Estimates, from a fitted model

Table. ML-estimated Debye temperature θ_D [K].
Re0.97W0.03: 407
W0.8Hf0.2SSe: 239
Rh7Y4Sb6: 284
Cd2Zn2BaRb2P4: 253
Mo2Cu3SeO11: 344
SnAl5Sr5 (space group P-6m2, No. 187): 276
VS0.06Se1.94: 210
La4Ca2Co2As2O13: 387